Machine-learning estimates, not calculations

compound, symmetry, case, theory, result
2H-WS2, P63/mmc, Be on W's site next to Li on W's site, ML-predicted hybrid DFT (HSE06), pair binding energy for EF at midgap (energy cost of separating the pair) 0.62 eV
polar orthorhombic hafnium dioxide, #29, Li–Ta defect pair (Li_{Hf}–Ta_{Hf}), ML-predicted hybrid DFT (HSE06), pair binding energy for (Li_{Hf}-Ta_{Hf})[-6] from Li_{Hf}[-3] + Ta_{Hf}[-3] (energy cost of separating the pair) -1.05 eV
zinc blende gallium monoarsenide, -, O–Zr defect pair (O_{As}–Zr_{Ga}), ML-hybrid DFT (HSE06), pair binding energy for (O_{As}-Zr_{Ga})[0] from O_{As}[-1] + Zr_{Ga}[+1] (energy cost of separating the pair) 1.18 eV
indium gallium zinc oxide, #10, "Cd–Se defect pair (Cd_{Ga}–Se_{O}), alloy with ordered site occupancy", ML-predicted hybrid DFT (HSE06), pair binding energy for EF at midgap (energy cost of separating the pair) 0.08 eV
4H-SiC, P63mc, Sb on C's site next to interstitial O, ML-predicted hybrid DFT (HSE06), pair binding energy for (Sb_{C}-O_{i})[+3] from Sb_{C}[+2] + O_{i}[+1] (energy cost of separating the pair) 0.16 eV
m-zirconium oxide, -, P–Na defect pair (P_{O}–Na_{i}), ML-hybrid DFT (HSE06), pair binding energy for EF at the CBM (energy cost of separating the pair) 0.29 eV
β-trisilicon tetranitride, -, Br–Fe defect pair (Br_{N}–Fe_{i}), surrogate hybrid DFT (HSE06), pair binding energy for (Br_{N}-Fe_{i})[0] from Br_{N}[0] + Fe_{i}[0] (energy cost of separating the pair) 0.78 eV
periclase (magnesium monoxide), -, Se–vacancy defect pair (Se_{O}–V_{O}), ML-estimated hybrid DFT (HSE06), pair binding energy for (Se_{O}-V_{O})[0] from Se_{O}[0] + V_{O}[0] (energy cost of separating the pair) 0.45 eV
wurtzite aluminium nitride, #186, Ba–S defect pair (Ba_{Al}–S_{N}), ML-predicted hybrid DFT (HSE06), pair binding energy for (Ba_{Al}-S_{N})[-1] from Ba_{Al}[-1] + S_{N}[0] (energy cost of separating the pair) 0.43 eV
α-Al2O3, R-3c, Ca on Al's site next to Fe on Al's site, ML-estimated hybrid DFT (HSE06), pair binding energy for neutral pair from neutral constituents (energy cost of separating the pair) 1.01 eV
sinoite (disilicon dinitride oxide), -, B–Cd defect pair (B_{Si}–Cd_{Si}), ML-hybrid DFT (HSE06), pair binding energy for EF at midgap (energy cost of separating the pair) -1.04 eV
elemental silicon-I, -, C–Li defect pair (C_{i}–Li_{i}), surrogate hybrid DFT (HSE06), pair binding energy for EF at the VBM (energy cost of separating the pair) 0.38 eV
quartz (silicon(IV) oxide), #154, C–Cu defect pair (C_{i}–Cu_{i}), ML-hybrid DFT (HSE06), pair binding energy for (C_{i}-Cu_{i})[+1] from C_{i}[0] + Cu_{i}[+1] (energy cost of separating the pair) 0.93 eV
bixbyite indium sesquioxide, #206, W–vacancy defect pair (W_{In}–V_{O}), ML-estimated hybrid DFT (HSE06), pair binding energy for (W_{In}-V_{O})[+2] from W_{In}[+3] + V_{O}[+1] + 2 e⁻ (energy cost of separating the pair) 0.15 eV
α-quartz germanium oxide, -, Be–P defect pair (Be_{Ge}–P_{O}), ML-hybrid DFT (HSE06), pair binding energy for neutral pair from neutral constituents (energy cost of separating the pair) 4.02 eV
ZrSiO4, I41/amd, C on Zr's site next to P on Si's site, ML-hybrid DFT (HSE06), pair binding energy for (C_{Zr}-P_{Si})[+2] from C_{Zr}[+1] + P_{Si}[+1] (energy cost of separating the pair) 0.39 eV
cubic scandium(III) oxide, -, Cl–Ti defect pair (Cl_{O}–Ti_{Sc}), ML-predicted hybrid DFT (HSE06), pair binding energy for (Cl_{O}-Ti_{Sc})[-1] from Cl_{O}[0] + Ti_{Sc}[-1] (energy cost of separating the pair) 0.79 eV
diamond-cubic germanium, -, Zn–Zn defect pair (Zn_{Ge}–Zn_{Ge}), estimated hybrid DFT (HSE06), pair binding energy for (Zn_{Ge}-Zn_{Ge})[-1] from Zn_{Ge}[-2] + Zn_{Ge}[-2] + 3 h⁺ (energy cost of separating the pair) -0.11 eV
wurtzite gallium mononitride, #186, F–O defect pair (F_{N}–O_{i}), surrogate hybrid DFT (HSE06), pair binding energy for EF at midgap (energy cost of separating the pair) 2.29 eV
wurtzite BeO, P63mc, Mg on Be's site next to W on Be's site, ML-estimated hybrid DFT (HSE06), pair binding energy for (Mg_{Be}-W_{Be})[-1] from Mg_{Be}[0] + W_{Be}[-1] (energy cost of separating the pair) 0.53 eV
zinc blende Si0.5Ge0.5, -, "Bi–N defect pair (Bi_{Ge}–N_{Ge}), alloy with ordered site occupancy", ML-estimated hybrid DFT (HSE06), pair binding energy for (Bi_{Ge}-N_{Ge})[0] from Bi_{Ge}[+1] + N_{Ge}[-1] (energy cost of separating the pair) 0.92 eV
hexagonal lanthanum(III) oxide, -, Ge–Na defect pair (Ge_{La}–Na_{i}), ML-estimated hybrid DFT (HSE06), pair binding energy for (Ge_{La}-Na_{i})[+2] from Ge_{La}[+1] + Na_{i}[+1] (energy cost of separating the pair) 0.41 eV
BN, F-43m, Ag on B's site next to Al on B's site, surrogate hybrid DFT (HSE06), pair binding energy for (Ag_{B}-Al_{B})[-1] from Ag_{B}[-1] + Al_{B}[0] (energy cost of separating the pair) 0.13 eV
zinc blende ZnSe, -, As–O defect pair (As_{Se}–O_{i}), ML-predicted hybrid DFT (HSE06), pair binding energy for EF at the CBM (energy cost of separating the pair) 0.19 eV
cubic indium monophosphide, #216, Al–Ga defect pair (Al_{In}–Ga_{In}), ML-predicted hybrid DFT (HSE06), pair binding energy for EF at the VBM (energy cost of separating the pair) -0.04 eV
2H-tungsten(IV) selenide, #194, Ag–Ga defect pair (Ag_{W}–Ga_{W}), ML-hybrid DFT (HSE06), pair binding energy for (Ag_{W}-Ga_{W})[-3] from Ag_{W}[-1] + Ga_{W}[-2] (energy cost of separating the pair) 0.01 eV
rutile tin(IV) oxide, -, C–Ni defect pair (C_{O}–Ni_{i}), ML-estimated hybrid DFT (HSE06), pair binding energy for (C_{O}-Ni_{i})[+1] from C_{O}[+2] + Ni_{i}[0] + e⁻ (energy cost of separating the pair) 1.85 eV
ordered Hf0.5Zr0.5O2, #7, "Te–N defect pair (Te_{O}–N_{i}), alloy with ordered site occupancy", ML-hybrid DFT (HSE06), pair binding energy for (Te_{O}-N_{i})[+4] from Te_{O}[+2] + N_{i}[+2] (energy cost of separating the pair) 0.16 eV
ceria (cerium(IV) oxide), #225, Nb–Cr defect pair (Nb_{Ce}–Cr_{i}), ML-predicted hybrid DFT (HSE06), pair binding energy for (Nb_{Ce}-Cr_{i})[-1] from Nb_{Ce}[-1] + Cr_{i}[0] (energy cost of separating the pair) 1.05 eV